Estimates for ideal, clean interfaces

| Formula | Theory | Remark | W_sep [J m-2] |
|---|---|---|---|
| I4/mmm Ca4As2O(001) on F-43m Li2AgSb(100) | ML-predicted r2SCAN+rVV10 | - | 1.27 |
| Fd-3m PrMg2(111) on Fd-3m Ti2C(111) | ML-predicted r2SCAN+rVV10 | - | 2.95 |
| cubic Mo₃Si (110)/rock-salt KI (110) | ML-predicted r2SCAN+rVV10 | this method failed a lab check: work of separation | 0.95 |
| Ga(010) on Zr-ended Zr2SnC(0001) (211 MAX structure) | ML-predicted r2SCAN+rVV10 | this method has passed no lab check, and failed one on pairs that react | 3.56 |
| hexagonal Re (0001)/trigonal GeO₂ (011̄1) | ML-predicted r2SCAN+rVV10 | this method failed a lab check: work of separation | 2.97 |
| trigonal ZrS₂ (0001)/rhombohedral BaTiF₆ (112̄0) | ML-predicted r2SCAN+rVV10 | - | 0.19 |
| rutile IrO₂ (110)/monoclinic Ni₃Sn₄ (100) | ML-predicted r2SCAN+rVV10 | - | 2.41 |
| tetragonal TlSe (100)/trigonal Pr₂O₂Se (0001) | ML-predicted r2SCAN+rVV10 | - | 0.68 |